Estimates, from a fitted model

Each compound, then its ML-estimated atomic volume [Å³/atom]
LiTb(CN2)2 | 12.66
Cd2Co12Sn7 | 15.28
Pd3Ni5 | 12.48
GdGe2N | 17.50
Ag2Zr2P3O12 | 13.41
Sr3La2Ir3O14 | 13.80
TlPBaS4 | 26.9
KAs4Se6Br | 27.4
MgAlBiSCl6 | 26.2
CsBe2BO3Cl2 [#5] | 17.78
Rb2S5Re2 [R-3c] | 26.3
Co3F | 11.21
V3Zn5BrO12 | 12.80
SrCsHCO3 | 16.76
Ca4CeMn3O12 | 11.38
Rb2Ca(SeO3)2 | 17.46
YbSbCu | 22.0
Ag0.05Na0.95BH2O4 | 9.91
SbTeS | 28.1
CrO | 10.27
Pr4N2O3 | 16.80
RuC5ClO5 [#62] | 17.88
ZnH5C2F [#61] | 9.80
GeNaNdO3 | 15.66
K2H2C4SI2O2 | 19.88
Pb0.85Sr0.15SnO3 [#99] | 13.67
CeLiGd3 | 32.3
Ba2LaCo2Ta0.95Nb0.05O8 | 13.60
Br0.4Cl0.6 [#64] | 30.3
Ca5Re3PO18 | 13.28
Ca2Bi5HO10 | 15.94
YbFeC | 14.02